We used a machine-learned model to estimate what the named method would give for every value below; these are not calculations or measurements. Some random noise has been added.

The surrogate DFT-r2SCAN functional places the impurity-modified work of separation for the Au(111)/TiSi₂(001) (C49 type) junction incorporating 5.1 atoms/nm² of Ti (remark: not checked against measurements) at about 2.5 J/m².
Method: surrogate r²SCAN+rVV10; property: interfacial work of separation (both surfaces relaxed, impurity retained by the one that binds it more strongly); structure: the TiN(001)/B-terminated aluminium diboride-structured MgB₂(0001) interface after the addition of 2.0e14 atoms/cm² of P (remark: this method has passed no lab check, and failed one on pairs that react); value: 1.58 J/m².
The relaxed adhesion energy (work per area to split the interface, minimized over which surface keeps the impurity) that surrogate DFT-r2SCAN assigns to the Al(001)-on-TiO₂(110) (rutile type) interface carrying Cr at 13.6 atoms per nm² (remark: not checked against measurements) is 2.0 J/m².
Within surrogate r²SCAN+rVV10, the work of separation for an interface holding 7.6 atoms/nm² of O between Cu(111) and C40-structured TaSi₂(0001) (remark: this method has passed no lab check, and failed one on pairs that react) comes to 1.3 J/m².
For Nb(110) on Al₂O₃(112̄0) (corundum type) with O at an areal density of 8.4 nm^-2 trapped beneath the film (remark: not checked against measurements), the surrogate DFT-r2SCAN work of adhesion (energy per area to part the interface into relaxed surfaces, leaving the impurity where the energy is lower) is 2.0 J/m².
For the Pt(001)/rutile-structured RuO₂(101) stack with 10.3 F atoms per square nanometre between the layers (remark: not checked against measurements), surrogate DFT-r2SCAN gives the relaxed separation work as about 1.5 J/m².
This section concerns the TiN(001)/fluorite-structured CaF₂(110) boundary decorated with 1.3e15 B atoms per square centimetre (remark: this method failed a lab check: a work of adhesion's change between two substrates), whose relaxed separation work (lower of the values for leaving the impurity on the film or on the substrate) in surrogate r²SCAN+rVV10 is 0.96 J/m².
If you need the separation energy per unit area (after relaxation, impurity kept on the side that minimizes the energy) for a film of Be(0001) on rock salt-structured KBr(110) with Cl at 0.33 monolayer coverage at the interface (remark: not checked against measurements), surrogate DFT-r2SCAN gives 0.0 J/m².
